Surrogate-model predictions for materials that may not exist

K3Mg3SbAs2 (space group Cmme) by ML-r2SCAN+rVV10 => modulus of rigidity (G) 19.3 GPa
Cd3Ge2O7 (001) surface (space group P2_1) by ML-r²SCAN => surface energy 0.79 J/m²
KNb0.5Ta0.5O3/Pb0.5Ba0.5TiO3 heterojunction on a (001) SrTiO3 substrate by an ML model of a dielectric-dependent hybrid with spin–orbit coupling (remark: this method failed a lab check) => conduction band offset ΔEc (positive if lower in KTa0.5Nb0.5O3) 0.22 eV
zirconium disilicide (010) [Cmcm] contact to RbSmSe2(10-14) [R-3m] by ML-r2SCAN+rVV10 with HSE06 band edges (remark: this method failed a lab check; 4f levels left out) => barrier height ΦBn 0.52 eV
nickel antimonide (10-11) [P6_3/mmc]/lanthanum oxide (0001) [P-3m1] by ML-r2SCAN+rVV10 (remark: this method failed a lab check) => work of separation (WoS) 1.22 J/m²
Ni with Tc in solid solution (600 K) by ML-r²SCAN => grain boundary segregation free energy -0.22 eV
PrAgO2 (space group R-3m) by ML-r²SCAN => electronic dielectric constant 4.48
MnNi4Zn (space group C2/m) by ML-r²SCAN => modulus of rigidity (G) 76 GPa